Surrogate-model predictions

crystal  method  remark  work of separation [J/m²]
TiW(111) [Fd-3m] [bcc (111)]/Ag₂ZnSiS₄(010) [Pc] stack  surrogate r2SCAN+rVV10  this method failed a lab check: work of separation  2.34
Pd₄S(100) [P-42₁c]/Nb₃Te₄(10-10) [P6₃/m] stack  surrogate r2SCAN+rVV10  -  1.98
DyH₂(111) [Fm-3m]/MoO₂(101) [P4₂/mnm] stack  surrogate r2SCAN+rVV10  -  2.6
Fm-3m NbN(100) on Pnma AlO2H(100)  surrogate r2SCAN+rVV10  this method failed a lab check: work of separation  0.57
CdZnTe₂(100) [P-4m2] [zincblende (110)]/Li₂Te(110) [Fm-3m] stack  surrogate r2SCAN+rVV10  -  0.76
Pd(100) [Fm-3m]/Ti₂Se(100) [Pnnm] stack  surrogate r2SCAN+rVV10  -  4.24
GeO₂(01-11) [P3₁21]/Ag₂O(100) [Pn-3m] stack  surrogate r2SCAN+rVV10  -  1.6
Fe(111) [Im-3m]/Ni₃Sn₄(001) [C2/m] stack  surrogate r2SCAN+rVV10  -  3.12
LaMg(100) [Pm-3m]/Cs₂S₃(110) [Cmc2₁] stack  surrogate r2SCAN+rVV10  this method failed a lab check: work of separation  2.17
MoN(11-20) [P6₃mc]/Yb(111) [Fm-3m] stack  surrogate r2SCAN+rVV10  -  2.71
Pb(001) on top of ilmenite-structured MgTiO₃(0001)  surrogate r2SCAN+rVV10  this method failed a lab check: a work of adhesion's change between two substrates  0.5
Fm-3m Co2MnGe(111) on P42/mnm SnO2(110)  surrogate r2SCAN+rVV10  this method failed a lab check: work of separation  1.95
F-43m AlAs(110) on P21/c La2Si2O7(011)  surrogate r2SCAN+rVV10  -  0.99
VNi₃(001) [I4/mmm]/NbPd₃(101) [I4/mmm] stack  surrogate r2SCAN+rVV10  -  4.65
HfW₂(111) [Fd-3m]/Mo₂C(010) [Pbcn] stack  surrogate r2SCAN+rVV10  -  5.54
I4/mcm W2B(211) on Immm V3B4(001)  surrogate r2SCAN+rVV10  -  5.3
B₆P(0001) [R-3m]/LaAlO₃(0001) [R-3c] stack  surrogate r2SCAN+rVV10  -  2.26
Mo₃Ge(100) [Pm-3n]/CdAs₂O₆(10-12) [P-31m] stack  surrogate r2SCAN+rVV10  this method failed a lab check: work of separation  3.17
Cu(001) on top of BaO-terminated cubic perovskite-structured BaZrO₃(001)  surrogate r2SCAN+rVV10  this method failed a lab check: a work of adhesion's change between two substrates  0.81
Fe₃Al(100) [Fm-3m]/CdS(10-10) [P6₃mc] stack  surrogate r2SCAN+rVV10  this method failed a lab check: work of separation  1.69
AuSn₄(110) [Ccce]/V₃B₄(110) [Immm] stack  surrogate r2SCAN+rVV10  -  2.4
Sm(0001) [P6₃/mmc]/HoRh(111) [Pm-3m] stack  surrogate r2SCAN+rVV10  -  3.16
P6222 NbSi2(0001) on P4/nmm LaOF(101)  surrogate r2SCAN+rVV10  this method failed a lab check: work of separation  1.32
PdAs₂(110) [Pa-3]/HoTl(110) [Pm-3m] stack  surrogate r2SCAN+rVV10  -  2.29
SrGa₄(112) [I4/mmm]/AuI(001) [P4₂/ncm] stack  surrogate r2SCAN+rVV10  this method failed a lab check: work of separation  0.37
Pm-3m LaMg(111) on Fm-3m CdF2(110)  surrogate r2SCAN+rVV10  this method failed a lab check: work of separation  2.64
Cmcm TaB(111) on Cmcm YSi(111)  surrogate r2SCAN+rVV10  -  3.42
YSi₂(10-11) [P6/mmm]/LaCu₂(0001) [P6/mmm] stack  surrogate r2SCAN+rVV10  -  2.41
Mo₃Al₂C(100) [P4₁32]/ScAl₃(111) [Pm-3m] stack  surrogate r2SCAN+rVV10  -  3.33
Bi₂Ru₂O₇(111) [Fd-3m]/CuS(0001) [P6₃/mmc] stack  surrogate r2SCAN+rVV10  -  1.42
Mo₂C(101) [Pbcn]/Ni(100) [Fm-3m] stack  surrogate r2SCAN+rVV10  -  4.26
Mo₂GaC(0001) [P6₃/mmc]/ZnS(110) [F-43m] stack  surrogate r2SCAN+rVV10  this method failed a lab check: work of separation  2.68